Machine-learned estimates follow: all values approximate what the named method would give, and none is a calculation or measurement. Some random noise has been added.

Turning to the nearest-neighbour pair of P at a site normally held by O and the C-on-O substitution in Hf0.5Zr0.5O2 in hafnia's polar orthorhombic form, with Hf and Zr in alternate (001) planes (remark: all defects neutral), the ML-estimated HSE06 binding energy amounts to 2.5 eV.
The ML-estimated HSE06 result for the pair binding strength (energy by which the neutral pair lies below its separate neutral constituents) of a single Pd atom replacing In and a vacancy left by a missing O atom on neighbouring sites in In2O3 is about 1.2 eV.
Density functional theory with ML-estimated HSE06 puts the association energy (energy released on pairing, with all species neutral) for Al occupying one Ga site adjacent to an extra Al atom between lattice sites in β-Ga2O3 at 1.2 eV.
The short answer is that the ML-estimated HSE06 complex binding energy (sum of the two neutral formation energies minus that of the neutral pair) for the 1NN complex of a single Si atom replacing Ge with an empty O lattice site in GeO2 (P42/mnm) is 0.0 eV.
In this work, the pair binding strength (energy by which the neutral pair lies below its separate neutral constituents) for Ag at an interstitial site and an extra Ag atom between lattice sites in adjacent positions in the zinc-blende GaAs lattice at the ML-estimated HSE06 level is 0.6 eV.
The ML-estimated HSE06 defect-pair binding energy for a defect pair in HfO2 (Pca21) with a single Na atom replacing Hf next to Br occupying one O site (remark: all defects neutral) is about 6.2 eV.
For a system consisting of one S atom in an interstitial position and a single Hf interstitial in adjacent positions in the Si2N2O (Cmc21) lattice, the ML-estimated HSE06 association energy (energy released on pairing, with all species neutral) is about 5.6 eV.
For an interstitial Al atom in the first coordination shell of C on the N sublattice in wurtzite GaN, ML-estimated HSE06 gives the neutral binding energy (referenced to the two isolated neutral defects, positive if pairing is favoured) as 3.5 eV.
We consider an extra Ru atom between lattice sites with interstitial H as its nearest neighbour in cubic BN, for which the ML-estimated HSE06 pair binding energy (energy of the isolated neutral defects minus that of the neutral pair) is 2.3 eV.
The short answer is that the ML-estimated HSE06 neutral-pair binding energy for As at a site normally held by Zn adjacent to P at a site normally held by Se in ZnSe is 2.9 eV.
Applied to the nearest-neighbour pair of the O vacancy and a single Sb atom replacing Ti in SrTiO3, ML-estimated HSE06 gives the pair binding energy (energy of the isolated neutral defects minus that of the neutral pair) as 1.0 eV.
The pair binding energy that ML-estimated HSE06 assigns to substitutional Bi on the O site directly beside P on the Ce sublattice in CeO2 (Fm-3m) (remark: all defects neutral) is 6.18 eV.
The pair binding strength (energy by which the neutral pair lies below its separate neutral constituents) that ML-estimated HSE06 assigns to the first-neighbour pair formed by substitutional La on the Ga site and interstitial Ni in zinc-blende GaSb is 0.8 eV.
Evaluating the pair stabilization energy (energy saved by combining two neutral defects into a neutral complex) for the 1NN complex of Fe at a site normally held by Ge with the Ni_Ge substitutional defect in quartz-type GeO2 with ML-estimated HSE06 gives 1.7 eV.
Q: What is the ML-estimated HSE06 binding energy (cost of moving the two defects far apart, all species neutral) for a defect pair in ZnSe with the H_Se substitutional defect next to Br on the Se sublattice? A: 1.1 eV.
With exchange and correlation described by ML-estimated HSE06, the binding energy (drop in energy from two distant neutral defects to one neutral pair) for an extra Pt atom between lattice sites with Sr at a site normally held by Cd as its nearest neighbour in zinc-blende CdTe is 0.6 eV.
ML-estimated HSE06 predicts the defect-defect binding energy for the first-neighbour pair formed by Y occupying one Al site and an interstitial Zn atom in LaAlO3 (remark: all defects neutral) to be 1.0 eV.
